Task: estimate the ML-r2SCAN+rVV10 result for Tl3Zn2Bi3Pb3I4Cl18 (R3m).
Answer: effective hole mass 2.28 m_0

Q: What does ML-r²SCAN give for monoclinic ZnSr(O2)2 (C2/m, No. 12)?
A: The effective hole mass is 2.19 m_0.

Q: What does ML-r2SCAN+U give for orthorhombic BaAs2O5 (Pmmn, No. 59)?
A: The effective hole mass is 2.57 m_0.

Q: What does ML-r²SCAN give for tetragonal CdPt(SCO)4 (I-4, No. 82)?
A: The effective hole mass is 6.6 m_0.

Task: estimate the ML-r2SCAN+rVV10 result for triclinic BaAg2Te3F16 (P-1, No. 2).
Answer: effective hole mass 19.3 m_0

Task: estimate the ML-r²SCAN result for trigonal Ba3Sr3Ce2O12 (P3, No. 143).
Answer: effective hole mass 6.5 m_0

Task: estimate the ML-r²SCAN result for tetragonal ZnTiMoO6 (P-421m, No. 113).
Answer: effective hole mass 1.99 m_0

Task: estimate the ML-r2SCAN+rVV10 result for orthorhombic NaLiMgHgSb2 (P222, No. 16).
Answer: effective hole mass 0.33 m_0

Q: What does ML-r²SCAN give for monoclinic CuPO2 (C2, No. 5)?
A: The effective hole mass is 1.03 m_0.

Task: estimate the ML-r2SCAN+rVV10 result for trigonal BaNa4CaI4Cl4 (P-3, No. 147).
Answer: effective hole mass 2.57 m_0

Task: estimate the ML-r²SCAN result for SrGe4O9 (P321).
Answer: effective hole mass 7.5 m_0

Q: What does ML-r2SCAN+rVV10 give for triclinic C12H14N4O3 (P-1, No. 2)?
A: The effective hole mass is 9.3 m_0.

Q: What does ML-r²SCAN give for tetragonal BaSr3Zr4O12 (I4mm, No. 107)?
A: The effective hole mass is 2.38 m_0.

Task: estimate the ML-r2SCAN+rVV10 result for monoclinic Cs2KTl3Br6 (C2/m, No. 12).
Answer: effective hole mass 2.79 m_0

Task: estimate the ML-r2SCAN+U result for monoclinic Fe7Ni3Sn7W8O48 (C2/c, No. 15).
Answer: effective hole mass 27.2 m_0

Task: estimate the ML-r2SCAN+U result for K7NaCo8O16 (P21/m).
Answer: effective hole mass 10.9 m_0